Learned estimates of DFT results for materials that may not exist (not calculations):

When TaV<sub>2</sub>Mn<sub>8</sub>Al intermetallic [P3m1, No. 156] is calculated with ML-DFT-r2SCAN, the electrical resistivity times electron MFP is 33.0 ×10⁻¹⁶ Ω m².

When Th<sub>4</sub>ZnPd<sub>3</sub>SeS<sub>6</sub> [P2/m, No. 10] is calculated with ML-DFT-r2SCAN, the calculated density is 7.85 g/cm³.

When the lanthanum yttrium aluminum selenide La<sub>3</sub>Y<sub>9</sub>Al<sub>2</sub>Se<sub>4</sub> [P3m1, No. 156] is calculated with ML-DFT-r2SCAN, the volume per atom is 28.4 Å³ per atom.

We ran ML-r2SCAN+U on the cadmium tantalum oxide Cd<sub>2</sub>TaO<sub>4</sub> [I4/mmm, No. 139] and found that its specific isochoric heat capacity c<sub>v</sub> at T = 298 K is 0.306 J/g·K.

When the (001) surface of RbSmCO<sub>4</sub> [P2<sub>1</sub>2<sub>1</sub>2<sub>1</sub>, No. 19] (from the bulk band edges) is calculated with ML-r2SCAN+rVV10 (remark: 4f levels left out), the CBM depth below vacuum is -0.26 eV.

When LaMgIn [P-62m] is calculated with ML-DFT-r2SCAN, the Im ε<sub>inter</sub> at ħω = 2 eV is 25.7.

When the barium indium selenide BaInSe<sub>2</sub> [P2<sub>1</sub>2<sub>1</sub>2, No. 18] is calculated with ML-r2SCAN+rVV10 shifted to the HSE06 gap, the direct-transition absorption coefficient α(589 nm) is 3.9 per μm.

When Sc<sub>5</sub>Tl<sub>4</sub> intermetallic [P6<sub>3</sub>/mcm, No. 193] is calculated with ML-DFT-r2SCAN, the ρ × λ (worst axis) is 39.1 ×10⁻¹⁶ Ω m².

When Nb2MoO6(SO4)2 [P-1] is calculated with ML-DFT-r2SCAN, the F<sub>vib</sub>(298 K) is 62 meV/atom.

When Pa<sub>3</sub>SiN<sub>4</sub> [P4/mmm, No. 123] is calculated with ML-DFT-r2SCAN, the E<sub>coh</sub> per atom is 7.01 eV per atom.

When the lanthanum germanide La<sub>4</sub>Ge<sub>3</sub> [I-43d, No. 220] is calculated with ML-DFT-r2SCAN, the Im ε<sub>inter</sub> at ħω = 0.75 eV is 29.2.

When YTeBr [P6<sub>3</sub>mc, No. 186] is calculated with ML-r2SCAN+rVV10 and r2SCAN, the maximum longitudinal piezoelectric voltage coefficient is 56 mV m/N.